However they are worded, all statements below give machine-learned estimates of the named method's results, not calculations or measurements. Some random noise has been added.

Our estimated r2SCAN+rVV10 estimate of the work of separation (relaxed, with the impurity staying on whichever surface gives the lower energy) for a layer of Sn(100) on a substrate of Ga-terminated 211 MAX-type Ti$_{2}$GaC(0001) with 4.1e14 chlorine atoms per square centimetre sandwiched between them (remark: this method has passed no lab check, and failed one on pairs that react) is 0.68 J/m^2.
In estimated r2SCAN+rVV10, the interfacial work of separation associated with an interface holding 1.4e15 atoms/cm² of hydrogen between Ir(111) and Sr-terminated orthorhombic perovskite-type SrHfO$_{3}$(010) (remark: this method failed a lab check: a work of adhesion's change between two substrates) is about 1.16 J/m^2.
The value we adopt for the estimated r²SCAN relaxed work of separation (impurity left on the energetically preferred surface) of the K(110)/Si-terminated X1 oxyorthosilicate-type La$_{2}$SiO$_{5}$(010) interface after the addition of titanium at 1/2 monolayer coverage (remark: not checked against measurements) is about 0.3 J/m^2.
This section concerns the Ni(111)/TaN-terminated TaN(11$\bar{2}$1) (ε-TaN type) stack with 5.7 atoms/nm² of oxygen between the layers (remark: this method has passed no lab check, and failed one on pairs that react), whose relaxed separation work in estimated r2SCAN+rVV10 is 1.6 J/m^2.
Within the estimated r2SCAN+rVV10 approximation, the work of adhesion (energy per area to part the interface into relaxed surfaces, leaving the impurity where the energy is lower) for the Bi(0001)/tugarinovite-type MoO$_{2}$($\bar{1}$01) interface with fluorine at 1.62 monolayer coverage (remark: this method has passed no lab check, and failed one on pairs that react) takes the value 0.87 J/m^2.
Next is the Ru(0001)/BaO-terminated cubic perovskite-type BaZrO$_{3}$(001) boundary decorated with boron at 0.59 monolayer coverage (remark: this method failed a lab check: a work of adhesion's change between two substrates), where estimated r2SCAN+rVV10 puts the work of adhesion (energy per area to part the interface into relaxed surfaces, leaving the impurity where the energy is lower) at 2.6 J/m^2.
In the estimated r2SCAN+rVV10 description of a layer of Pd(001) on a substrate of Al$_{2}$O$_{3}$(11$\bar{2}$0) (corundum type) with chlorine at 11.2 atoms per nm² sandwiched between them (remark: this method failed a lab check: a work of adhesion's change between two substrates), the interfacial work of separation (both surfaces relaxed, impurity retained by the one that binds it more strongly) is 0.8 J/m^2.
The estimated r2SCAN+rVV10 result for the impurity-modified work of separation of the Sn(100)/calcium hexaboride-type YB$_{6}$(111) interface with 4.3e14 atoms/cm² of chlorine (remark: this method has passed no lab check, and failed one on pairs that react) is 0.4 J/m^2.
For a film of Al(111) on TiSi$_{2}$(010) (C49 type) with 12.8 atoms of fluorine per square nanometre at the interface (remark: not checked against measurements), the estimated r²SCAN interfacial work of separation is about 0.3 J/m^2.
Property: work of separation; system: the Pt(111)-on-monoclinic tungsten trioxide-type WO$_{3}$(001) interface carrying 0.20 ML of hydrogen (remark: this method failed a lab check: a work of adhesion's change between two substrates); estimated r2SCAN+rVV10 value: about 0.6 J/m^2.
The entry for an overlayer of Ru(0001) on HfO$_{2}$(001) (baddeleyite type) with 8.8 atoms/nm² of boron at the buried interface (remark: this method failed a lab check: a work of adhesion's change between two substrates) records the estimated r2SCAN+rVV10 relaxed separation work as 2.2 J/m^2.
As for the Ru(0001)/rutile-type OsO$_{2}$(110) junction incorporating a sheet density of 1.2e15 hydrogen atoms per cm² (remark: not checked against measurements), the work of separation (relaxed, with the impurity staying on whichever surface gives the lower energy) with estimated r²SCAN comes out at 1.3 J/m^2.
With exchange and correlation described by estimated r2SCAN+rVV10, the film-substrate work of separation (including relaxation, with the impurity remaining on the surface where it is more stable) for a film of Cr(110) on HfO$_{2}$(101) (tetragonal zirconia type) with sulfur at 0.44 monolayer coverage at the interface (remark: this method failed a lab check: a work of adhesion's change between two substrates) is 0.55 J/m^2.
Applied to Ir(111)/Pt-terminated delafossite-type PtCoO$_{2}$(0001) with 3/4 ML of carbon between film and substrate (remark: not checked against measurements), estimated r²SCAN gives the work of separation as about 4.32 J/m^2.
Entry for the interface between Pt(001) and fluorite-type SrF$_{2}$(111) containing silicon at 1/2 monolayer coverage (remark: this method failed a lab check: a work of adhesion's change between two substrates): estimated r2SCAN+rVV10 relaxed film-substrate work of separation = about 0.8 J/m^2.
The short answer is that the estimated r2SCAN+rVV10 relaxed work of separation (impurity left on the energetically preferred surface) for the Fe(110)/bixbyite-type Sc$_{2}$O$_{3}$(110) stack with 7.3e14 chlorine atoms per square centimetre between the layers (remark: this method failed a lab check: a work of adhesion's change between two substrates) is about 0.5 J/m^2.
For a system consisting of In(101) in contact with scheelite-type BaWO$_{4}$(001) across an interface containing 1.1e15 sulfur atoms per square centimetre (remark: this method failed a lab check: a work of adhesion's change between two substrates), the estimated r2SCAN+rVV10 work of separation (relaxed, with the impurity staying on whichever surface gives the lower energy) is 0.39 J/m^2.
In this work, the work of separation for an overlayer of Sn(100) on C40-type TaSi$_{2}$(10$\bar{1}$1) with 1.1e15 atoms/cm² of titanium at the buried interface (remark: this method has passed no lab check, and failed one on pairs that react) at the estimated r2SCAN+rVV10 level is 3.3 J/m^2.
